crystal; symmetry; system; theory; remark; CBM depth below vacuum [eV]
MnBaS2; P4/nmm, No. 129; (001) slab, from the bulk band edges; ML-DFT-HSE06; -; 2.58
CaZnC2O6; R-3, No. 148; (0001) slab, from the bulk band edges; ML-DFT-r2SCAN; -; 1.93
Pb3SeI3Cl; P21/m; (100) surface, from the bulk band edges; ML-r²SCAN+rVV10; -; 4.18
AgCd2AlTe4; I-42m; (101) surface, from the bulk band edges; ML-DFT-HSE06; -; 3.87
Ba2SnTe2Se2; P21/m; (011) surface, from the bulk band edges; ML-r²SCAN+rVV10; -; 3.38
ordered Mg0.5Zn0.5Te; R3m, No. 160; (01-18) slab, from the bulk band edges; ML-DFT-HSE06; -; 3.57
ordered Ca0.5Ba0.5Te; P3m1, No. 156; (01-12) slab, from the bulk band edges; ML-r²SCAN+rVV10; -; 2.47
Ba2NiUO6; P21/c; (010) surface, from the bulk band edges; ML-r²SCAN+U; -; 3.53
K3Al2P3O12; Pna21, No. 33; (110) slab, from the bulk band edges; ML-DFT-r2SCAN; -; 1.13
CsAl2Ti2F15; C2; (101) surface, from the bulk band edges; ML-DFT-HSE06; -; 4.82
CdLi2SiTe2Se2; Fmm2, No. 42; (101) slab, from the bulk band edges; ML-DFT-HSE06; -; 3.50
Ca3S4; Fdd2, No. 43; (130) slab, from the bulk band edges; ML-r²SCAN+rVV10; -; 2.75
In3La5S12; P1, No. 1; (01-1) slab, from the bulk band edges; ML-DFT-r2SCAN; -; 3.45
CsAsSe3; Cmc21, No. 36; (110) slab, from the bulk band edges; ML-DFT-HSE06; -; 3.40
Sm3SbO7; Cmcm, No. 63; (001) slab, from the bulk band edges; ML-DFT-HSE06; 4f levels left out; 1.34
strontium metaborate (SrB2O4); Pbcn, No. 60; (001) slab, from the bulk band edges; ML-DFT-HSE06; -; 0.39
Zr3SnO7; P21/m, No. 11; (001) slab, from the bulk band edges; ML-DFT-HSE06; -; 2.49
SmNaS2; R-3m, No. 166; (0001) slab, from the bulk band edges; ML-DFT-HSE06; 4f levels left out; 0.97
bismuth sesquioxide (Bi2O3); Pnma, No. 62; (100) slab, from the bulk band edges; ML-DFT-HSE06; -; 2.67
YAs3Se6; P21/m, No. 11; (100) slab, from the bulk band edges; ML-r²SCAN+rVV10; -; 4.36
NiTi4P6O24; R-3, No. 148; (10-11) slab, from the bulk band edges; ML-r²SCAN+U; -; 5.58
Mg10Mn9FeGe10O40; R-3m; (01-18) surface, from the bulk band edges; ML-r²SCAN+U; -; 3.18
Sn2AgSbS4; I-42m, No. 121; (001) slab, from the bulk band edges; ML-DFT-HSE06; -; 3.85
C4H4N4O; P21/c; (10-1) surface, from the bulk band edges; ML-DFT-HSE06; -; 2.64
CuGeF6; P-1, No. 2; (10-1) slab, from the bulk band edges; ML-DFT-r2SCAN; -; 6.70
Rh4In3Li2NaF24; R-3, No. 148; (21-31) slab, from the bulk band edges; ML-DFT-HSE06; -; 5.11
MgHg3As4S10; Pc; (010) surface, from the bulk band edges; ML-r²SCAN+rVV10; -; 4.38
Cd4OSe2S; I-42m, No. 121; (102) slab, from the bulk band edges; ML-r²SCAN+rVV10; -; 5.34
Cr2CoSe4; C2/m, No. 12; (100) slab, from the bulk band edges; ML-DFT-r2SCAN; -; 5.16
Sc4O4S3; Amm2, No. 38; (133) slab, from the bulk band edges; ML-DFT-HSE06; -; 3.28
BaCoC2O6; P-1, No. 2; (110) slab, from the bulk band edges; ML-r²SCAN+U; -; 2.03
Ag2ZnSiS4; I-4; (110) surface, from the bulk band edges; ML-DFT-HSE06; -; 3.92